1. melt-quenched amorphous Sb22Ge17As15Te39Se7: an ML model of a learned potential volumetric mass density 5.5 g/cm3
2. amorphous Y61As39 oxide: an ML model of a learned potential volumetric mass density 4.7 g/cm3
3. amorphous As53La47 oxide: an ML model of a learned potential volumetric mass density 5.0 g/cm3
4. melt-quenched amorphous Si0.54Ta0.24Y0.22O1.223N0.524: an ML model of a learned potential volumetric mass density 4.7 g/cm3
5. melt-quenched amorphous Si36S64: an ML model of a learned potential volumetric mass density 1.8 g/cm3
6. melt-quenched amorphous 21.2Al2O3-41.2SiO2-27.9MgO-9.7TiO2 (mol%): an ML model of a learned potential volumetric mass density 2.7 g/cm3
7. melt-quenched amorphous 43.3MgO-39.8SiO2-11.7Al2O3-5.3Ta2O5 (mol%): an ML model of a learned potential volumetric mass density 3.3 g/cm3
8. melt-quenched amorphous Si0.48Ti0.37Sc0.15O1.086N0.559: an ML model of a learned potential volumetric mass density 3.4 g/cm3
9. amorphous Ga9As9Te82: an ML model of a learned potential volumetric mass density 5.6 g/cm3
10. amorphous Si43Y34Mg18Sc5 oxide: an ML model of a learned potential volumetric mass density 3.6 g/cm3
11. melt-quenched amorphous 69.3SiO2-26.8Ta2O5-3.9La2O3 (mol%): an ML model of a learned potential volumetric mass density 4.4 g/cm3
12. amorphous Ge36Se20Te44: an ML model of a learned potential volumetric mass density 5.0 g/cm3
13. amorphous Si38Se32Te30: an ML model of a learned potential volumetric mass density 3.6 g/cm3
14. melt-quenched amorphous Ge29Se51Te20: an ML model of a learned potential volumetric mass density 4.3 g/cm3
15. melt-quenched amorphous Si0.4La0.31Y0.17Ti0.12O1.051N0.472: an ML model of a learned potential volumetric mass density 4.6 g/cm3
16. melt-quenched amorphous Sb8Si9S79Te4: an ML model of a learned potential volumetric mass density 2.5 g/cm3
17. amorphous Si₂₃.₇Sr₁₅.₇Ti₃O₃₄.₆N₂₃: an ML model of a learned potential volumetric mass density 3.5 g/cm3
18. amorphous Si17Ga3Se80: an ML model of a learned potential volumetric mass density 3.6 g/cm3
19. melt-quenched amorphous Si0.7Ta0.22Ti0.08O1.077N0.689: an ML model of a learned potential volumetric mass density 4.0 g/cm3
20. melt-quenched amorphous As36Si6S44Te14: an ML model of a learned potential volumetric mass density 3.4 g/cm3
21. melt-quenched amorphous S44As7Se49: an ML model of a learned potential volumetric mass density 3.2 g/cm3
22. melt-quenched amorphous 70SrO-30SiO2 (mol%): an ML model of a learned potential volumetric mass density 4.0 g/cm3
23. amorphous Si61Ti28Y11 oxide: an ML model of a learned potential volumetric mass density 2.9 g/cm3
24. melt-quenched amorphous Si0.52La0.3Y0.18O1.606N0.103: an ML model of a learned potential volumetric mass density 4.3 g/cm3